Calculated results with some random noise added

approximate r2SCAN gives migration of the Au interstitial in rhombohedral YOF (#166) (singly negative) (remark: In r2SCAN a form with the displaced host atom further from the guest, or the host further rearranged, lies up to 0.4 eV below the lowest compact form) an E_mig within the (0 0 1) plane of 0.69 eV.